Machine-learning estimates, not calculations

Calculations on platinum diselenide (0001) covered by hexagonal lanthanum(0001) with ML-predicted r2SCAN+rVV10 yield a work of separation of 2.14 J/m².

With ML-predicted r2SCAN+rVV10, we obtain for strontium oxide (100) covered by Ti₅Te₄(100) (remark: this method failed a lab check: work of separation) a work of separation of 0.27 J/m².

With ML-predicted r2SCAN+rVV10, we obtain for Pbca HfO2(010) on Fm-3m Li2Se(111) a work of separation of 0.88 J/m².

Calculations on bcc tungsten(110) covered by silver(100) with ML-predicted r2SCAN+rVV10 yield a work of separation of 3.1 J/m².

With ML-predicted r2SCAN+rVV10, we obtain for cubic zirconia(110) covered by tantalum nitride (10-11) (P-62m) (remark: this method failed a lab check: work of separation) a work of separation of 2.15 J/m².

Calculations on La₄Ti₃O₁₂(01-12) covered by platinum tetrafluoride (010) with ML-predicted r2SCAN+rVV10 yield a work of separation of 1.59 J/m².

Calculations on Pm-3m FeNi3(110) on Pm-3m YbIn(110) with ML-predicted r2SCAN+rVV10 yield a work of separation of 2.63 J/m².

Calculations on Fm-3m YH2(111) on Pm-3m LiTl(111) with ML-predicted r2SCAN+rVV10 yield a work of separation of 1.09 J/m².

With ML-predicted r2SCAN+rVV10, we obtain for zinc tin antimonide (100) covered by Ti₈C₅(01-12) (remark: this method failed a lab check: work of separation) a work of separation of 1.91 J/m².

With ML-predicted r2SCAN+rVV10, we obtain for Ca₂AsI(10-14) covered by lanthanum oxychloride (001) a work of separation of 0.27 J/m².

With ML-predicted r2SCAN+rVV10, we obtain for NiAl(110) on Sn-ended SrSnO3(010) (orthorhombic perovskite structure) (remark: this method failed a lab check: a work of adhesion's change between two substrates) a work of separation of 2.03 J/m².

With ML-predicted r2SCAN+rVV10, we obtain for titanium hydride (101) covered by ytterbium disilicide (10-11) a work of separation of 1.7 J/m².

Calculations on Cr₃C(001) covered by titanium monosilicide (001) with ML-predicted r2SCAN+rVV10 yield a work of separation of 4.51 J/m².

Calculations on tantalum(100) covered by V₃Sn(100) with ML-predicted r2SCAN+rVV10 yield a work of separation of 4.29 J/m².

Calculations on magnesium oxide (100) covered by iron monosilicide (100) with ML-predicted r2SCAN+rVV10 yield a work of separation of 1.71 J/m².

Calculations on manganese telluride (0001) covered by titanium nitride (100) with ML-predicted r2SCAN+rVV10 (remark: this method failed a lab check: work of separation) yield a work of separation of 0.68 J/m².